# Output of a DFT surrogate for known or invented materials

compound, space group, theory, result
SrLa8Sn7Te8, P42/nmc, ML-r²SCAN, plasma frequency 3.2 eV
Nb2AlCrRu4, P3m1, ML-r²SCAN+rVV10, plasma frequency 2.2 eV
CaB₄Mg, No. 123, ML-r²SCAN, plasma frequency 4.2 eV
Ti₄InPd₁₅Pt₂₄, No. 168, ML-r²SCAN, plasma frequency 3.0 eV
BaLa₂Ag₃, No. 123, ML-r²SCAN, plasma frequency 3.9 eV
NbVZn, Imma, ML-r²SCAN, plasma frequency 2.9 eV
Hf3Zr5C8, C2, ML-r²SCAN, plasma frequency 3.1 eV
Yb2Ru2O7, Fd-3m, ML-r²SCAN, plasma frequency 1.0 eV
LaUMn₄Ga₂Ge₂, No. 156, ML-r²SCAN, plasma frequency 1.8 eV
La₂MgCo₃Ge₄, No. 115, ML-r²SCAN, plasma frequency 2.3 eV
Ti₂Co₂Pd, No. 127, ML-r²SCAN, plasma energy in r2SCAN 2.8 eV
LaMo2C2, Fddd, ML-r²SCAN, plasma frequency 3.1 eV